Machine-learning estimates, not calculations

{"formula": "Hf0.5Zr0.5O2 in hafnia's polar orthorhombic form, with Hf and Zr in alternate (001) planes", "case": "F on O's site next to Ta on Zr's site", "xc": "surrogate HSE06", "Fermi-level-dependent binding energy at the host's own trapped hole's level [eV]": -0.23}
{"formula": "h-BN", "case": "complex of a C atom occupying a B site and Y in place of one B atom", "xc": "estimated HSE06", "complex binding energy, C_B(+1) + Y_B(0) → C_B–Y_B(+1) [eV]": 0.94}
{"formula": "monoclinic HfO2", "sg": "P21/c", "case": "B on the Hf site next to substitutional Re on the Hf sublattice", "xc": "surrogate HSE06", "binding energy associated with B_Hf(-1) + Re_Hf(-2) → B_Hf–Re_Hf(-3) [eV]": 0.19}
{"formula": "α-Al2O3", "case": "Lu_Al substitution beside Cd replacing an Al atom", "xc": "ML-estimated HSE06", "equilibrium binding energy at the valence band's top [eV]": 0.03}
{"formula": "4H-SiC", "sg": "P63mc", "case": "Cd on Si's site next to interstitial Ni", "xc": "ML-predicted HSE06", "binding energy for Cd_Si(-1) + Ni_i(+1) → Cd_Si–Ni_i(0) [eV]": 1.66}
{"formula": "rutile GeO2", "case": "As-on-Ge substitution and substitutional Hf on the Ge site side by side", "xc": "estimated HSE06", "E_B (neutral) [eV]": 0.12}
{"formula": "silicon", "case": "interstitial Mn next to interstitial Mn", "xc": "ML-HSE06", "binding energy (positive if they attract) (between neutral defects) [eV]": 1.13}
{"formula": "bixbyite In2O3", "case": "nearest-neighbour pair of substitutional Ca on the In site and a single Y atom replacing In", "xc": "estimated HSE06", "binding energy for all-neutral constituents [eV]": 0.09}
{"formula": "litharge-type SnO", "case": "Hf on Sn's site next to N on O's site", "xc": "surrogate HSE06", "binding energy at E_F = the valence band's top [eV]": 0.22}
{"formula": "monoclinic ZrO2", "sg": "P21/c", "case": "vacancy of O next to interstitial K", "xc": "surrogate HSE06", "E_B (neutral) [eV]": 1.12}
{"formula": "crystalline InGaZnO4, with Ga and Zn ordered in rows", "case": "Li_In-W_Zn pair", "xc": "ML-predicted HSE06", "binding energy (positive if they attract) (Li_In(-2) + W_Zn(+3) → Li_In–W_Zn(+1)) [eV]": 1.99}
{"formula": "β-Ga2O3", "case": "complex of potassium on the gallium site and an iron interstitial", "xc": "ML-predicted HSE06", "fixed-charge binding energy (q = -1) [eV]": 1.11}
{"formula": "zinc-blende InP", "case": "La_In-Sc_In pair", "xc": "surrogate HSE06", "E_B (neutral) [eV]": 0.02}
{"formula": "In0.5Ga0.5As, with In and Ga in alternate (001) planes (the real alloy is mostly random)", "case": "nearest-neighbour pair of the Al-on-Ga substitution and the La-on-In substitution", "xc": "ML-predicted HSE06", "binding energy (positive if they attract) (between neutral defects) [eV]": -0.04}
{"formula": "C-type Sc2O3", "case": "single La atom replacing Sc next to the H interstitial", "xc": "surrogate HSE06", "binding energy (positive if they attract) (La_Sc(0) + H_i(+1) → La_Sc–H_i(+1)) [eV]": 0.08}
{"formula": "wurtzite AlN", "sg": "P63mc", "case": "1NN complex of an interstitial N atom with substitutional Li on the Al site", "xc": "estimated HSE06", "binding energy (positive if they attract) (Li_Al(0) + N_i(+2) → Li_Al–N_i(+2)) [eV]": 3.26}
{"formula": "diamond-cubic Ge", "sg": "Fd-3m", "case": "Zn on the Ge sublattice directly beside substitutional In on the Ge site", "xc": "surrogate HSE06", "binding energy (positive if they attract) (In_Ge(-1) + Zn_Ge(-2) + h⁺ → In_Ge–Zn_Ge(-2)) [eV]": -0.27}
{"formula": "wurtzite GaN", "sg": "P6₃mc", "case": "defect pair of a vanadium interstitial defect and a Si atom occupying a Ga lattice site", "xc": "ML-HSE06 hybrid DFT", "complex binding energy (Si_{Ga}• + vanadiumᵢ× + e⁻ ⇌ (Si_{Ga}–vanadiumᵢ)×, positive if bound) [eV]": 0.29}
{"formula": "rock-salt MgO", "case": "one C atom in place of a host O atom next to a vacancy on the O sublattice", "xc": "ML-HSE06", "binding energy for C_O(0) + v_O(+1) → C_O–v_O(+1) [eV]": 0.79}
{"formula": "zinc-blende GaSb", "case": "single Be interstitial next to B at a site normally held by Ga", "xc": "ML-HSE06", "charge-neutral pair binding energy [eV]": 0.52}
{"formula": "wurtzite BeO", "sg": "P63mc", "case": "nearest-neighbour pair of one F atom in an interstitial position and the Zr_Be substitutional defect", "xc": "surrogate HSE06", "binding energy (positive if they attract) (Zr_Be(+2) + F_i(-1) → Zr_Be–F_i(+1)) [eV]": 2.41}
{"formula": "zinc-blende GaAs", "case": "Li on Ga's site next to Mg on Ga's site", "xc": "ML-HSE06", "binding energy (positive if they attract) (Li_Ga(0) + Mg_Ga(-1) → Li_Ga–Mg_Ga(-1)) [eV]": 0.18}
{"formula": "bulk 2H-WS2", "case": "Hf-on-W substitution adjacent to O substituting for S", "xc": "ML-estimated HSE06", "complex binding energy with E_F at the conduction band's bottom [eV]": 0.45}
{"formula": "C-type Y2O3", "case": "substitutional B on the Y site as a nearest neighbour of the Si_Y substitutional defect", "xc": "ML-HSE06", "neutral binding energy [eV]": 1.07}